Approximate values from a learned model for possibly hypothetical materials:

Compound & Space group & Theory & Debye temperature T$_D$ [K] \\
\hline
HfNb$_2$P$_2$ & I4/mmm, no. 139 & ML-r2SCAN & 397 \\
CaLu2Te4 & Pnma & ML-r2SCAN & 197 \\
Ba$_3$Cu$_2$NiSn$_4$Pd$_3$ & C2, no. 5 & ML-r2SCAN & 201 \\
Bi$_2$(CN$_2$)$_3$ & R$\bar{3}$c, no. 167 & ML-r2SCAN & 223 \\
CoPt$_6$Al & P4/mmm, no. 123 & ML-r2SCAN & 307 \\
CsAlH$_4$ & Pnma, no. 62 & ML-r2SCAN & 179 \\
ZrCoNCu & Pmmm & ML-r2SCAN & 485 \\
Sr$_2$Pb$_5$Cu$_2$S$_8$ & Cccm, no. 66 & ML-r2SCAN+rVV10 & 246 \\
Sr$_2$LaZn$_3$ & Cmmm, no. 65 & ML-r2SCAN & 225 \\
SrNi$_2$In$_2$ & I4/mmm, no. 139 & ML-r2SCAN & 216 \\
MgAg$_2$Pt & Fm$\bar{3}$m, no. 225 & ML-r2SCAN & 243 \\
Pt2CuBe & Fm-3m & ML-r2SCAN & 311 \\
La$_8$InZn$_2$ & C2/m, no. 12 & ML-r2SCAN & 149 \\
La2Pt4HgGa3 & P-4m2 & ML-r2SCAN & 149 \\
BiCoMnO$_6$ & P312, no. 149 & ML-r2SCAN+U & 528 \\
Ba$_3$Zn$_2$Ni$_3$Ir$_{15}$ & Imm2, no. 44 & ML-r2SCAN & 277 \\